Machine-learning estimates, not calculations

We ran ML-estimated r2SCAN+rVV10 on a cubic SrTl(110)/cubic SrMg(111) stack and found that its work of separation is 1.1 J/m². We ran ML-estimated r2SCAN+rVV10 on Cmcm SrSn(010) on P-31m Ta2N(0001) and found that its work of separation is 1.9 J/m². We ran ML-estimated r2SCAN+rVV10 on I4/mcm CuAl2(110) on I4/mmm La2BiO2(103) and found that its work of separation is 1.5 J/m². When an orthorhombic ThSe2(100)/anti-Ruddlesden-Popper Ca4P2O(001) stack is calculated with ML-estimated r2SCAN+rVV10, the work of separation is 0.5 J/m². We ran ML-estimated r2SCAN+rVV10 on an orthorhombic ZrGe2(010)/tetragonal MoSi2(001) stack and found that its work of separation is 2.9 J/m². We ran ML-estimated r2SCAN+rVV10 on an A15 Cr3Si(110)/orthorhombic Pt2Ge3(100) stack and found that its work of separation is 4.6 J/m². When Fm-3m Pt(100) on I-42d SiO2(001) is calculated with ML-estimated r2SCAN+rVV10 (remark: this method failed a lab check: work of separation), the work of separation is 1.8 J/m². We ran ML-estimated r2SCAN+rVV10 on P63/mmc Ta4AlC3(0001) on I4/mmm NbGa3(001) and found that its work of separation is 4.5 J/m².